Calculated results with some random noise added

1. monoclinic hafnium(IV) oxide (space group P21/c), defect pair of hafnium-site tantalum and oxygen-site carbon: approximate HSE06 pairing energy for C_O^{•} + Ta_Hf^{•} ⇌ (C_O-Ta_Hf)^{••} (positive if bound) 0.08 eV